Source of all values: a machine-learned model estimating the named method's output, not calculations or measurements. Some random noise has been added.

Our surrogate r2SCAN estimate of the best-site segregation energy (interface minus semiconductor interior) for Te at a site normally held by Si at the interface between ZrSi and Si(110) (remark: an idealized interface) is -1.61 eV.
Surrogate r2SCAN | the Ni interstitial placed at the Sb-on-Si(001) interface (remark: an idealized interface) | segregation energy (minimum dopant energy over interface sites minus its energy within the semiconductor) | -0.3 eV
As for Ga(010) in contact with CaTiO3(001) across an interface containing P at an areal density of 9.7 nm^-2 (remark: not checked against measurements), the work of separation after relaxation with surrogate r2SCAN comes out at about 0.4 J/m^2.
In the surrogate HSE06 description of a monovacancy with one As substituted in its first shell in α-Ge after capturing the Ni_i defect, the attachment energy (one extra neutral interstitial joining a neutral cluster, positive if bound) is 3.3 eV.
Method: surrogate HSE06; property: complex binding energy (positive = bound) for neutral defects; structure: a Ta–Cd defect pair (Taᵢ–Cd(Y)) in cubic yttrium sesquioxide; value: 5.39 eV.
We report the surrogate r2SCAN+rVV10 relaxed work of separation (cost per unit area of detaching the film, with the impurity on the more favourable face) for Fe(110) bonded to Ni2Si(210) with H at 0.45 monolayer coverage in between (remark: this method has passed no lab check, and failed one on pairs that react) as 3.4 J/m^2.
For a system consisting of substitutional Te on the Ge site where Yb3Si5 meets Ge(001) (remark: an idealized interface), the surrogate r2SCAN bulk-to-interface transfer energy (dopant energy at the best interface site minus that in the semiconductor) is -2.6 eV.
The surrogate HSE06 number for the pair binding energy (positive if bound) for neutral defects of the Y_{Hf}–Bi_{O} center in o-HfO2 (Pca21) is 1.5 eV.
The binding energy (positive if they attract) (between neutral defects) that surrogate HSE06 assigns to the calcium-tantalum pair (Ca(Ge)–Taᵢ) in α-germanium is 2.2 eV.
Based on surrogate r2SCAN, the relaxed film-substrate work of separation for a layer of Au(111) on a substrate of Ti-terminated Ti2SC(0001) with 1.1e15 atoms/cm² of F sandwiched between them (remark: not checked against measurements) is estimated at 0.1 J/m^2.
Applied to As on O's site next to interstitial Ni in monoclinic ZrO2 (P21/c), surrogate HSE06 gives the Eb (neutral pair from neutral constituents, positive if bound) as about 3.03 eV.
The surrogate HSE06 value of the sequential binding energy (energy with which the preformed neutral cluster holds one further neutral interstitial) for interstitial Cl added to the vacancy-centred SnV cluster in silicon-I is 2.83 eV.
Based on surrogate HSE06, the E_b for neutral pair from neutral constituents (energy cost of separating the pair) for Y on Al's site next to interstitial Mn in α-Al2O3 (R-3c) is estimated at about 0.8 eV.
Here the relaxed work of separation (cost per unit area of detaching the film, with the impurity on the more favourable face) for the Cr(110)/Si2N2O(010) junction incorporating 1/4 ML of N (remark: not checked against measurements) is given by surrogate r2SCAN as 2.53 J/m^2.
The surrogate HSE06 prediction for the binding energy (positive if they attract) (between neutral defects) of the complex formed by a Mg-for-Cu substitution and the O vacancy (Mg_Cu–V_O) in cuprite dicopper oxide is about 0.76 eV.
The surrogate r2SCAN interfacial segregation energy for a single Sc interstitial at the plane of contact between Al and Si(111) (remark: an idealized interface) is -3.0 eV.
Note that the surrogate r2SCAN dopant segregation energy (positive if the dopant prefers the semiconductor interior to every interface site) for the F_i defect at the Si(001) face beneath a layer of Pd2As (remark: an idealized interface) is -0.70 eV.
Surrogate r2SCAN | a single Ag interstitial sitting between the K (bcc) film and the Si(001) surface (remark: an idealized interface) | segregation energy (best interface site versus semiconductor bulk, negative values favour pile-up) | about -2.30 eV
